Machine-learning estimates for known or invented materials:

ML-HSE06+SOC gives the Ga₀.₃₁₂₅Al₀.₆₈₇₅N/In₀.₁₂₅Al₀.₁₈₇₅Ga₀.₆₈₇₅N heterojunction on a (0001) GaN substrate (remark: this method failed a lab check) a valence band offset of the first layer with respect to the second layer of -0.4 eV.

ML-HSE06+SOC gives the In₀.₁₈₇₅Ga₀.₈₁₂₅As₀.₈₁₂₅P₀.₁₈₇₅/In₀.₃₁₂₅Al₀.₅Ga₀.₁₈₇₅P heterojunction on a (001) GaP substrate (remark: this method failed a lab check) a valence band offset of the first layer with respect to the second layer of 0.8 eV.

ML-HSE06+SOC predicts that the Ga₀.₅In₀.₅P/GaSb₀.₃₇₅P₀.₆₂₅ heterojunction on a (001) GaAs substrate (remark: this method failed a lab check) has a valence band offset of the first layer with respect to the second layer of -0.7 eV.

ML-HSE06+SOC gives In0.5Al0.5As0.5625Sb0.4375/In0.9375Al0.0625As0.5Sb0.5 on InAs(001) (remark: this method failed a lab check) a valence band offset of the first layer with respect to the second layer of -0.4 eV.

ML-HSE06+SOC predicts that GaSb/In0.5625Al0.4375Sb on InP(001) (remark: this method failed a lab check) has a valence band offset of the first layer with respect to the second layer of 0.0 eV.

ML-HSE06+SOC gives the InAs/In₀.₁₂₅Al₀.₈₇₅As₀.₃₁₂₅Sb₀.₆₈₇₅ heterojunction on a (001) In₀.₄₈₂Al₀.₅₁₈As substrate (remark: this method failed a lab check) a valence band offset of the first layer with respect to the second layer of -0.2 eV.

ML-HSE06+SOC gives Hg0.125Cd0.875S0.25Se0.75/AlAs0.5Sb0.5 on ZnTe(001) (remark: this method failed a lab check) a valence band offset of the first layer with respect to the second layer of -0.9 eV.

ML-HSE06+SOC gives the Al₀.₇₅In₀.₂₅P/Al₀.₁₈₇₅Ga₀.₈₁₂₅As₀.₁₂₅P₀.₈₇₅ heterojunction on a (001) GaSb substrate (remark: this method failed a lab check) a valence band offset of the first layer with respect to the second layer of -0.4 eV.

ML-HSE06+SOC gives the Ga₀.₅In₀.₅As/GaSb₀.₁₂₅As₀.₈₇₅ heterojunction on a (001) InP substrate (remark: this method failed a lab check) a valence band offset of the first layer with respect to the second layer of -0.2 eV.

ML-HSE06+SOC predicts that the ZnTe₀.₇₅S₀.₂₅/Ge₀.₂₁₈₇₅Si₀.₇₈₁₂₅ heterojunction on a (001) Si₀.₅Ge₀.₅ substrate (remark: this method failed a lab check) has a valence band offset of the first layer with respect to the second layer of 0.1 eV.

ML-HSE06+SOC predicts that the InP/In₀.₄₃₇₅Ga₀.₅₆₂₅As₀.₈₁₂₅P₀.₁₈₇₅ heterojunction on a (001) InAs₀.₂₅P₀.₇₅ substrate (remark: this method failed a lab check) has a valence band offset of the first layer with respect to the second layer of -0.4 eV.

ML-HSE06+SOC gives the In₀.₆₂₅Al₀.₂₅Ga₀.₁₂₅As/Al₀.₁₈₇₅In₀.₈₁₂₅As heterojunction on a (001) GaAs substrate (remark: this method failed a lab check) a valence band offset of the first layer with respect to the second layer of -0.1 eV.